Approximate values from a learned model for known or invented materials (not first-principles results).

We ran ML-DD-RSH-CAM on the point defect S_Ge in GeSeS [C2, no. 5] (remark: further charges may be stable) and found that its (1+/0) thermodynamic transition level above the valence band edge is 1.21 eV.
We ran ML-hybrid DFT (HSE06) on the point defect N_Se in CdAg2SiTe2Se2 [C2, no. 5] (remark: further charges may be stable) and found that its (1+/0) thermodynamic transition level above the valence band edge is 0.01 eV.
When the point defect Cr_Mg in BiMgBa2Sb [Cmc2_1, no. 36] is calculated with ML-hybrid DFT (HSE06) (remark: further charges may be stable), the (1+/0) thermodynamic transition level above the valence band edge is 0.01 eV.
We ran ML-hybrid DFT (HSE06) on the point defect Li_i in PtS [P4_2/mmc, no. 131] (remark: further charges may be stable) and found that its (1+/0) thermodynamic transition level above the valence band edge is 1.64 eV.
We ran ML-r2SCAN with HSE06 band edges on the point defect S_O in Zr2Ba3O7 [I4/mmm, no. 139] (remark: further charges may be stable) and found that its (1+/0) thermodynamic transition level above the valence band edge is 1.18 eV.
We ran ML-r2SCAN+rVV10 with HSE06 band edges on the point defect C_As in CdGeAs2 [I-42d, no. 122] (remark: further charges may be stable) and found that its (1+/0) thermodynamic transition level above the valence band edge is 0.01 eV.
When the point defect F_O in Y2Si3O3N4 melilite is calculated with ML-r2SCAN with HSE06 band edges (remark: further charges may be stable), the (1+/0) thermodynamic transition level above the valence band edge is 3.99 eV.
When the point defect Nd_Cd in MgCd2Te3 [Cc, no. 9] is calculated with ML-hybrid DFT (HSE06) (remark: further charges may be stable; 4f levels left out), the (1+/0) thermodynamic transition level above the valence band edge is 2.11 eV.
We ran ML-DD-RSH-CAM on the point defect Si_B in TaBe2BO6 [Ibam, no. 72] (remark: further charges may be stable) and found that its (1+/0) thermodynamic transition level above the valence band edge is 5.66 eV.
When the point defect Cu_i in WO3 [Pbcn, no. 60] is calculated with ML-r2SCAN with HSE06 band edges (remark: further charges may be stable), the (1+/0) thermodynamic transition level above the valence band edge is 2.86 eV.
When the point defect Ca_Sc in Sc2S3 [Fddd, no. 70] is calculated with ML-hybrid DFT (HSE06) (remark: further charges may be stable), the (1+/0) thermodynamic transition level above the valence band edge is 0.01 eV.
We ran ML-r2SCAN with HSE06 band edges on Ba on P's site in Zn7P10 [Fdd2] (remark: further charges may be stable) and found that its (1+/0) thermodynamic transition level above the valence band edge is 1.20 eV.
We ran ML-r2SCAN with HSE06 band edges on the point defect Sn_Hg in SnHgCu2S4 [I-42m, no. 121] (remark: further charges may be stable) and found that its (1+/0) thermodynamic transition level above the valence band edge is 0.59 eV.
When the point defect Sn_Zn in stannite-type SnZnCu2S4 is calculated with ML-r2SCAN with HSE06 band edges (remark: further charges may be stable), the (1+/0) thermodynamic transition level above the valence band edge is 0.69 eV.
We ran ML-r2SCAN+rVV10 with HSE06 band edges on the point defect Ta_Cu in AlMgCuTe3 [C222_1, no. 20] (remark: further charges may be stable) and found that its (1+/0) thermodynamic transition level above the valence band edge is 1.10 eV.
When the point defect In_i in GaIn3Sb4 [P-43m, no. 215] is calculated with ML-hybrid DFT (HSE06) (remark: further charges may be stable), the (1+/0) thermodynamic transition level above the valence band edge is 0.37 eV.
When F on S's site in In2S3 [I41/amd] is calculated with ML-r2SCAN with HSE06 band edges (remark: further charges may be stable), the (1+/0) thermodynamic transition level above the valence band edge is 1.84 eV.
When the point defect H_i in chalcopyrite AlGaN2 is calculated with ML-hybrid DFT (HSE06) (remark: further charges may be stable), the (1+/0) thermodynamic transition level above the valence band edge is 3.33 eV.
We ran ML-r2SCAN with HSE06 band edges on the point defect F_O in SnO2 [P4_2/mnm, no. 136] (remark: further charges may be stable) and found that its (1+/0) thermodynamic transition level above the valence band edge is 2.80 eV.
We ran ML-r2SCAN+rVV10 with HSE06 band edges on the point defect Tb_Mg in Zn2HgMgSe4 [I-42m, no. 121] (remark: further charges may be stable; 4f levels left out) and found that its (1+/0) thermodynamic transition level above the valence band edge is 1.93 eV.
We ran ML-hybrid DFT (HSE06) on the point defect Al_Be in SnBeCu2Se4 [I-4, no. 82] (remark: further charges may be stable) and found that its (1+/0) thermodynamic transition level above the valence band edge is 1.19 eV.
We ran ML-r2SCAN with HSE06 band edges on the point defect C_O in TiSrO3 [I4/m, no. 87] (remark: further charges may be stable) and found that its (1+/0) thermodynamic transition level above the valence band edge is 2.98 eV.
We ran ML-r2SCAN with HSE06 band edges on the point defect S_i in TiCu2Tl2S4 [P4_2/mcm, no. 132] (remark: further charges may be stable) and found that its (1+/0) thermodynamic transition level above the valence band edge is 0.28 eV.
When Si on Ga's site in CdGa4As4Se [R3m] is calculated with ML-r2SCAN with HSE06 band edges (remark: further charges may be stable), the (1+/0) thermodynamic transition level above the valence band edge is 1.11 eV.
When the point defect Al_i in AlGe2P [Pmm2, no. 25] is calculated with ML-r2SCAN with HSE06 band edges (remark: further charges may be stable), the (1+/0) thermodynamic transition level above the valence band edge is 1.00 eV.
We ran ML-r2SCAN with HSE06 band edges on the point defect F_O in Y2O3 [Pnma, no. 62] (remark: further charges may be stable) and found that its (1+/0) thermodynamic transition level above the valence band edge is 4.26 eV.
When the point defect Ta_Nb in NbAg3S4 [P-43m, no. 215] is calculated with ML-r2SCAN+rVV10 with HSE06 band edges (remark: further charges may be stable), the (1+/0) thermodynamic transition level above the valence band edge is 0.01 eV.
We ran ML-hybrid DFT (HSE06) on the point defect Nb_Hf in HfS2 [P6_3/mmc, no. 194] (remark: further charges may be stable) and found that its (1+/0) thermodynamic transition level above the valence band edge is 0.97 eV.
When the point defect Se_Ba in Ag12Sr2BaSe9 [Cc, no. 9] is calculated with ML-hybrid DFT (HSE06) (remark: further charges may be stable), the (1+/0) thermodynamic transition level above the valence band edge is 0.10 eV.
When C on O's site in Ba3V2O8 [R-3m] is calculated with ML-r2SCAN with HSE06 band edges (remark: further charges may be stable), the (1+/0) thermodynamic transition level above the valence band edge is 3.40 eV.
We ran ML-r2SCAN with HSE06 band edges on the point defect V_In in GaIn3O6 [R-3, no. 148] (remark: further charges may be stable) and found that its (1+/0) thermodynamic transition level above the valence band edge is 1.34 eV.
When the point defect F_O in ZrBaO3 [I4/mcm, no. 140] is calculated with ML-r2SCAN with HSE06 band edges (remark: further charges may be stable), the (1+/0) thermodynamic transition level above the valence band edge is 4.72 eV.